Machine-learning estimates, not calculations

Compound & Method & Remark & Result \\
\hline
I4/mmm SrGa4(112) on P-3m1 Ag2F(10-10) & estimated r²SCAN+rVV10 & - & work of interfacial separation 1.67 J/m2 \\
Cmcm ScGe(010)/Pnma Ru2Si(100) stack & estimated r²SCAN+rVV10 & - & work of interfacial separation 4.03 J/m2 \\
Fm-3m Co2FeAl(100)/Fm-3m PbF2(110) stack & estimated r²SCAN+rVV10 & this method failed a lab check: work of separation & work of interfacial separation 1.26 J/m2 \\
P6_3/mmc MnSb(10-10)/Cmcm ZrSi2(021) stack & estimated r²SCAN+rVV10 & - & work of interfacial separation 1.73 J/m2 \\
Pnma SrCO3(100)/P4/mmm Ca3BN3(110) stack & estimated r²SCAN+rVV10 & - & work of interfacial separation 0.93 J/m2 \\
P6_3/mmc Hf(10-10)/P6/mmm YGa2(11-20) stack & estimated r²SCAN+rVV10 & - & work of interfacial separation 3.08 J/m2 \\
Pnma IrSi(101)/Pm-3m HoTl(110) stack & estimated r²SCAN+rVV10 & - & work of interfacial separation 2.77 J/m2 \\
P4_2/ncm AuBr(001)/P6_3/mmc K3As(0001) stack & estimated r²SCAN+rVV10 & - & work of interfacial separation 0.66 J/m2 \\
AgMg(110) on top of Si-terminated La2SiO5(010) & estimated r²SCAN+rVV10 & this method failed a lab check: a work of adhesion's change between two substrates & work of separation (WoS) 0.83 J/m2 \\
P6_3/mmc Dy(0001)/Fm-3m ZrN(100) stack & estimated r²SCAN+rVV10 & - & work of interfacial separation 2.28 J/m2 \\
P6_3/mmc AuSn(10-11)/P6/mmm YSi2(10-10) stack & estimated r²SCAN+rVV10 & - & work of interfacial separation 1.75 J/m2 \\
P6_3/mmc C(0001)/P-62m NaO(10-10) stack & estimated r²SCAN+rVV10 & this method failed a lab check: work of separation & work of interfacial separation 0.43 J/m2 \\